Surrogate-model predictions

We ran ML-estimated r2SCAN+rVV10 on LaCu2(10-11) on a hexagonal niobium nitride (10-10) substrate and found that its work of separation is 2.41 J/m².
We ran ML-estimated r2SCAN+rVV10 on PtIn2(111) on a Ti2AlN(0001) substrate and found that its work of separation is 3.13 J/m².